Estimates, from a fitted model

Columns: ML-estimated band gap [electron volts]; ML-estimated formation enthalpy [eV/atom]
InP0.9Sb0.1 1.1 -0.32
Ce4S3Br6 2.8 -2.36
SnPdO3 1.8 -1.41
Ba2.88Sr0.12P4O13 7.3 -3.01
CsGeTe3 (R-3, #148) 0.9 -0.54
Ag0.3CuK5.7O10W2 2.3 -2.02
SmV0.9P0.1O4 3.6 -3.17
Zn0.03Sr0.97HCl 4.6 -1.78
CrMn1.2Rh0.8I2O11 1.3 -1.08
SrAs2Sn 0.72 -0.68
Pb2In4Se9F2 1.3 -0.83
Ge0.2Sn0.8S 1.3 -0.49
Rb4Na3In3S8 3.1 -1.21
Sm4SnO7 (Pmn21, #31) 3.5 -3.34
PbB4Se7 2.2 -0.29
Mn0.06TePb0.94 0.37 -0.36